Output of a DFT surrogate for real and hypothetical materials (not calculations).

## monoclinic Ca2Fe2Zn3 (C2/m)
ML-DFT (r2SCAN) results
estimated band gap: 0.00 eV

## orthorhombic GeSe(100)/orthorhombic MoO3(100)
ML-r2SCAN+rVV10 results
remark: this method failed a lab check
work of separation: 0.34 J/m²